A fitted model's guesses for materials that may not exist:

hafnium rhodium carbide Hf<sub>3</sub>RhC<sub>4</sub> in C2/m, no. 12, v<sub>C</sub><sup>0</sup> defect, C-rich by ML-DFT (r2SCAN) => defect formation enthalpy ΔH<sub>f</sub> 0.2 eV
strontium hafnium oxide Sr<sub>3</sub>HfO<sub>5</sub> in P4/mmm, no. 123 by ML-G0W0 with spin-orbit coupling => estimated bandgap energy 5.1 eV